Machine-learning estimates, not calculations

Crystal; Symmetry; System; Method; Result
bixbyite In2O3; Ia-3; As on In's site next to S on O's site; surrogate DFT-HSE06; binding energy ((As(In)-S(O)) (q = +2) formed from As(In) (q = +2) + S(O) (q = 0), energy released on pairing) 0.72 eV
4H-SiC; P63mc; Be on Si's site next to interstitial N; ML-predicted DFT-HSE06; binding energy (EF at the CBM, energy released on pairing) -0.14 eV